Surrogate-model predictions for real and hypothetical materials.

We ran ML-r²SCAN on Mg3 O1 Sb4 [R3̄m] and found that its phonon-limited resistivity at 300 K is 64 μΩ cm.
We ran ML-GGA-PBEsol on Au10 Mg36 Mn21 [Pna2₁] and found that its phonon-limited resistivity at 300 K is 73 μΩ cm.
We ran ML-r²SCAN on Cr3 In6 Os9 Si12 Zr2 [I4mm] and found that its phonon-limited resistivity at 300 K is 69 μΩ cm.
We ran ML-r²SCAN on C1 In1 V2 [P6₃/mmc] and found that its phonon-limited resistivity at 300 K is 27 μΩ cm.
When B1 La5 Se4 [I4/m] is calculated with ML-r²SCAN, the phonon-limited resistivity at 300 K is 37 μΩ cm.
We ran ML-r²SCAN on Dy5 Mo4 S1 [I4/m] and found that its phonon-limited resistivity at 300 K is 98 μΩ cm.
When Au4 Ca1 Ir2 [I4/mmm] is calculated with ML-r²SCAN, the phonon-limited resistivity at 300 K is 23 μΩ cm.
When Ba3 O10 Ta3 [Cmcm] is calculated with ML-r²SCAN, the phonon-limited resistivity at 300 K is 55 μΩ cm.
We ran ML-GGA-PBEsol on Cu12 Hg1 Ru4 Y10 Zr3 [Im3̄m] and found that its phonon-limited resistivity at 300 K is 67 μΩ cm.
When Fe5 P1 Si2 [I4/mcm] is calculated with ML-GGA-PBEsol, the phonon-limited resistivity at 300 K is 74 μΩ cm.
When Ti9In3Sn4O24 [R-3] is calculated with ML-r²SCAN, the phonon-limited resistivity at 300 K is 76 μΩ cm.
When C1 Mo4 [P4/mmm] is calculated with ML-r²SCAN, the phonon-limited resistivity at 300 K is 27 μΩ cm.
We ran ML-GGA-PBEsol on Mg2 Pt9 Sc1 [P4/mmm] and found that its phonon-limited resistivity at 300 K is 19 μΩ cm.
We ran ML-r²SCAN on As1 Hg1 Pt5 [P4/mmm] and found that its phonon-limited resistivity at 300 K is 19 μΩ cm.
We ran ML-r²SCAN on Al1 La1 Pd1 [P6̄2m] and found that its phonon-limited resistivity at 300 K is 62 μΩ cm.
When C4 Sc1 Ti1 W2 [P3̄m1] is calculated with ML-r²SCAN, the phonon-limited resistivity at 300 K is 70 μΩ cm.